Surrogate-model predictions

With surrogate HSE06, we obtain for Ba(Zr)–F(O) in monoclinic zirconium dioxide (remark: shallow levels aren't counted) a trap level Et − Ev (+2/+1) of 0.51 eV.

Calculations on S(C)–Sb(C) in diamond (carbon) with ML-predicted HSE06 yield an E_bind (positive means attraction) for p-type limit, EF = Ev of -3.34 eV.

Calculations on F(O)–Coᵢ in β-gallium(III) oxide (space group C2/m) with ML-predicted HSE06 yield an E_bind (positive means attraction) for neutral pair from neutral constituents of -0.27 eV.

With ML-predicted HSE06, we obtain for Ga on Si's site next to a vacancy of C in 3C-SiC (space group F-43m) an E_bind (positive means attraction) for Ga(Si)⁻¹ + V(C)⁺¹ -> (Ga(Si)–V(C))⁰ of 1.44 eV.

Calculations on Mn(Hf)–Si(Hf) in m-hafnia with surrogate HSE06 yield an E_bind (positive means attraction) for Mn(Hf)⁰ + Si(Hf)⁰ -> (Mn(Hf)–Si(Hf))⁰ of 0.43 eV.

Calculations on Zn on La's site next to interstitial Cr in hexagonal La2O3 (space group P-3m1) with ML-HSE06 yield an E_bind (positive means attraction) for Zn(La)⁺¹ + Crᵢ⁺⁴ -> (Zn(La)–Crᵢ)⁺⁵ of 1.59 eV.

Calculations on S(O)–V(In) in bixbyite indium(III) oxide (space group Ia3̄) with estimated HSE06 yield an E_bind (positive means attraction) for neutral pair from neutral constituents of 3.33 eV.

With estimated r2SCAN, we obtain for Cᵢ diffusion in trigonal germania (GeO₂) (space group P3₁21) (α-quartz, q=+4) a migration barrier of 1.24 eV.

With ML-estimated HSE06, we obtain for N(Se)–Si(W) in 2H-tungsten diselenide (remark: shallow levels aren't counted) a trap depth Ec − Et (0/−1) of 1.14 eV.

Calculations on Nb(B)–Se(N) in h-boron nitride (space group P6₃/mmc) with surrogate HSE06 (remark: shallow levels aren't counted) yield a trap level Et − Ev (+2/+1) of 1.36 eV.

With ML-HSE06, we obtain for S(Si)–Niᵢ in diamond cubic silicon an E_bind (positive means attraction) for S(Si)⁰ + Niᵢ⁰ -> (S(Si)–Niᵢ)⁰ of 0.43 eV.

Calculations on Coᵢ diffusion in cubic scandia (Sc₂O₃) (space group Ia3̄) (bixbyite, q=+3) with ML-r2SCAN yield a migration barrier of 2.09 eV.

Calculations on S on N's site next to W on Ga's site in wurtzite GaN (space group P63mc) with surrogate HSE06 yield an E_bind (positive means attraction) for S(N)⁺¹ + W(Ga)⁰ + e⁻ -> (S(N)–W(Ga))⁰ of 0.49 eV.

Calculations on Tiᵢ diffusion in rhombohedral yttrium oxyfluoride (YOF) (space group R3̄m) (rhombohedral, q=+2) with estimated r2SCAN yield a migration barrier of 1.79 eV.

With estimated r2SCAN, we obtain for Cuᵢ diffusion in rhombohedral aluminum oxide (Al₂O₃) (space group R3̄c) (corundum, q=0) a migration barrier of 1.51 eV.

Calculations on Sc migration by the vacancy mechanism in ZrN (space group Fm-3m) (rock-salt, on Zr's site, paired with a vacancy of Zr) with ML-estimated r2SCAN yield a migration barrier of 4.01 eV.